Learned estimates of DFT results for possibly hypothetical materials (not simulated directly).

At the ML-r2SCAN, quasi-harmonic to first order level, tetragonal Fe3Hf2In4Rh4Sc19 in P4/mmm shows an average linear CTE at 300 K (r2SCAN) of 10 ×10⁻⁶ K⁻¹.